BaCu2TiS4 [I222, no. 23], substitutional vanadium impurity at the Cu site
functional: an ML model of the study of a defect (r2SCAN+rVV10, against HSE06's band edges, with one trapped carrier's self-interaction removed)
remark: further charges may be stable
formation energy of the defect with the Fermi level at mid-gap, under growth conditions that favour it: 1.72 eV

ZnIn2SnO6 [R3, no. 146], Al(Sn)
functional: an ML model of the study of a defect (r2SCAN, against HSE06's band edges)
remark: further charges may be stable
formation energy of the defect with the Fermi level at mid-gap, under growth conditions that favour it: 1.72 eV